CsRbGd2S4 (P-6m2, no. 187) / ML-r²SCAN / hole effective mass mp*: 1.54 mₑ
Tl2PtBrCl5 (I4mm, no. 107) / ML-r²SCAN+rVV10 / hole effective mass mp*: 1.69 mₑ
Ca2I3Br3 (Pm, no. 6) / ML-r²SCAN+U+rVV10 / hole effective mass mp*: 1.71 mₑ
BaGeSe3 (P2_1/c, no. 14) / ML-r²SCAN / hole effective mass mp*: 1.21 mₑ
RbVOBr4 (C2) / ML-r²SCAN+rVV10 / hole effective mass mp*: 2.11 mₑ
ZnAg(SeO3)2 (C2/c) / ML-r²SCAN / hole effective mass mp*: 7.7 mₑ
Ba3MgRu2O9 (P-3m1, no. 164) / ML-r²SCAN / hole effective mass mp*: 3.4 mₑ
Na4SiO4 (P2_1/c, no. 14) / ML-r²SCAN / hole effective mass mp*: 15.6 mₑ